According to ML-r²SCAN, an isolated Sc solute atom in body-centered cubic V has a heat of solution from its element of 1.41 eV.

At the ML-r²SCAN level, an isolated Ru solute atom in fcc Pd shows a heat of solution from its element of 0.49 eV.

According to ML-r²SCAN, an isolated Sc solute atom in fcc Ag has a heat of solution from its element of -0.50 eV.